Properties predicted by machine learning for known or invented materials

Compound	Space group	Theory	Remark	Estimated energy gap [eV]
sodium thallium bismuth fluoride (NaTlBiF₆)	Cm, no. 8	ML-HSE06	-	3.45
Ca₉Sc₅U₃Tl₃O₃₀	P1, no. 1	ML-HSE06	-	3.43
La₆ZnCdI₁₅F₄	P1̄, no. 2	ML-HSE06	-	1.13
calcium yttrium arsenide (Ca₃YAs₃)	P2₁3, no. 198	ML-HSE06	-	1.67
mercury niobium telluride (HgNb₂Te₄)	P4̄, no. 81	ML-HSE06	-	0.18
yttrium scandium ruthenium oxide (YSc₂RuO₈)	Cmmm, no. 65	ML-HSE06	-	1.13
Y₂Se₂S	Imm2, no. 44	ML-HSE06	-	1.95
lanthanum cobalt aluminum carbide (LaCo₂AlC)	Cmcm, no. 63	ML-HSE06	-	0.00
K₂RaVB₅O₁₂	P2₁, no. 4	ML-HSE06	-	4.74
Mg2Sr16P6Se9	F222	ML-GW (G0W0 from r²SCAN)	-	2.61
Sc2WTe5	P63/mmc	ML-HSE06	-	0.00
Tm6ReO12	R-3	ML-PBE0	4f levels left out	2.38
GdBiO2I2	P4mm	ML-HSE06	-	2.63
intermetallic YNi₂In₂	P4/nmm, no. 129	ML-HSE06	-	0.00
SrAsTiO₄Cl	P2₁/c, no. 14	ML-HSE06	-	3.89
Se₃₂H₂₈CaO₁₀	P1̄, no. 2	ML-HSE06	-	2.16
strontium indium oxide (Sr₃In₂O₆)	R3̄, no. 148	ML-evGW0	-	4.12
Tl₂TcBr₄F₂	C2/m, no. 12	ML-HSE06	-	2.54
Tl2InGaTe4	I-4	ML-HSE06	-	1.28
zirconium tungsten oxide (ZrW₂O₈)	P3̄m1, no. 164	ML-HSE06	-	5.08
lithium rhodium sulfide (LiRhS₂)	R3̄m, no. 166	ML-HSE06	-	1.97
Be₂₇PoO₂₆	P3m1, no. 156	ML-HSE06	-	3.99
MgNiO2	P4/m	ML-HSE06	-	4.60
As₄O₉	R3̄c, no. 167	ML-HSE06	-	5.09
Sr2LaNbN4	Pmn21	ML-HSE06	-	2.78
sodium magnesium fluoride (Na₆MgF₈)	Fm3̄m, no. 225	ML-HSE06	-	8.67
Sr5Al2Si7	C2/m	ML-HSE06	-	0.00
Zr₂Ge₈H₄₀C₁₂N₃O₁₀	C2, no. 5	ML-HSE06	-	2.89
sodium magnesium ruthenium hydride (NaMg₂RuH₇)	P4/nmm, no. 129	ML-HSE06	-	4.08
C₁₀H₄Cl₄N₂S₂	C2/c, no. 15	ML-HSE06	-	3.36
hafnium uranium oxide (HfU₂O₈)	C2/c, no. 15	ML-GW (G0W0 from r²SCAN)	-	3.88
V₉B₁₅O₃₂	C2/m, no. 12	ML-HSE06	-	3.03